sodium cobalt fluoride Na₆CoF₈ [Fm3̄m], (100)-oriented surface / ML-r²SCAN / ionization potential 4.1 eV
aluminum monoselenide (AlSe) [P6₃/mmc], (0001)-oriented surface / ML-r²SCAN / ionization potential 5.8 eV
aluminum oxide Al₃O₅ [Pmma], (100)-oriented surface / ML-r²SCAN / ionization potential 6.8 eV
AlO₂PS₂ [P4₂/m], (100)-oriented surface / ML-r²SCAN / ionization potential 6.8 eV
HfO₆Te₂ [R3̄], (0001)-oriented surface / ML-r²SCAN+rVV10 / ionization potential 5.6 eV
sodium fluoride (NaF) [Fm3̄m], (100)-oriented surface / ML-r²SCAN+rVV10 / ionization potential 7.2 eV
C12H13NO3 [P21], (10-1) surface / ML-r²SCAN+rVV10 / ionization potential 5.4 eV
AsCuK₂Se₄ [I4̄], (100)-oriented surface / ML-r²SCAN / ionization potential 5.1 eV
CdGeAs4O12 [P-31m], (0001) surface / ML-r²SCAN / ionization potential 6.6 eV
CuIrMgO₈WZn [P2₁], (111̄)-oriented surface / ML-r²SCAN / ionization potential 5.8 eV
C₂₀H₂₅NO₅ [P1], (101̄)-oriented surface / ML-r²SCAN / ionization potential 5.2 eV
olivine-type calcium orthogermanate, (100)-oriented surface / ML-r²SCAN / ionization potential 4.6 eV
As₂B₂Na₃Sb [I4], (130)-oriented surface / ML-r²SCAN+rVV10 / ionization potential 3.8 eV
yttrium copper scandium telluride YCu₂ScTe₄ [I4̄], (110)-oriented surface / ML-r²SCAN+rVV10 / ionization potential 5.3 eV
barium beryllium oxide BaBe₃O₄ [P6̄2c], (101̄0)-oriented surface / ML-r²SCAN / ionization potential 4.2 eV
Sb₂SrTe₄ [Pnma], (100)-oriented surface / ML-r²SCAN / ionization potential 4.7 eV